Estimates, from a fitted model

Columns: ML-estimated bulk modulus [GPa]; ML-estimated formation enthalpy [eV/atom]; ML-estimated shear modulus [GPa]
Li$_2$SiRh is 92 -0.58 44.7
ZrFe$_2$O$_5$ is 181 -2.44 77
Ni$_2$Mo$_3$Si$_{0.9}$O$_{0.1}$ is 268 -0.32 117
Ge$_2$N is 67 0.00 49.4
LaCl5 is 17.6 -1.92 7.5
Be$_4$Ge$_2$S$_9$H$_2$ is 36.6 -0.75 25.8
Pt$_2$Ga$_7$Ce (I4/mmm, no. 139) is 106 -0.63 41.1
Tl2S0.98O0.02 is 17.5 -0.33 7.5
LaRu4S12 (Im-3) is 114 -0.79 61
Mg2.98Y0.02Sb2 (P-3m1) is 38.4 -0.49 15.6
HgS0.1Se0.9 is 56 -0.23 14.9
La$_3$O$_4$ is 111 -3.71 39.8
SmZr0.03Sc0.97Ge is 71 -0.85 46.8
CeN$_4$Sb$_{12}$ (Im$\bar{3}$, no. 204) is 52 -0.06 26.9
Cr2GeN is 172 -0.40 84
AlI$_3$O$_9$ is 37.1 -0.88 24.9
YPrO$_3$ is 149 -3.84 70
La9Ni26P12 (P-6m2) is 129 -0.88 54
CaTi0.48Si1.52O5 is 125 -3.28 60
Fe$_{0.9}$Co$_{0.1}$ is 157 -0.02 77
PrNd2Se5 is 69 -2.10 32.9
Ca$_2$Si$_3$O$_8$ is 165 -3.29 83
Cr$_4$GaKO$_8$ is 164 -2.36 71
CsSb0.9P0.1F6 is 11.0 -2.73 6.8
CdRuTm$_4$ is 71 -0.39 32.3
HoTa2Ag7Te6 is 42.1 -0.38 15.5
Zn$_{0.9}$Be$_{0.1}$Pt is 189 -0.57 69
VTl$_3$O$_4$ is 28.1 -1.55 10.3
CdN$_2$ is 67 0.29 27.3
Zr$_2$MgSe$_5$ is 59 -1.52 26.4
TiO$_{1.9}$N$_{0.1}$ is 202 -3.16 81
MgBiSeO is 66 -1.41 29.8